Estimates, from a fitted model

Columns: ML-estimated formation energy [eV/atom]; ML-estimated coefficient of linear thermal expansion [ppm/°C]
SbOBr (antimony oxybromide): -1.13 24
CrS3: -0.63 12
In0.95As0.05: -0.04 26
La3Ta2Br10Cl9: -1.85 26
TmH3: -0.63 13
Cs2KLaCl6: -2.47 29
Cs2WO4 (cesium tungstate): -2.35 29
Pb0.69Cd0.31F2: -2.35 22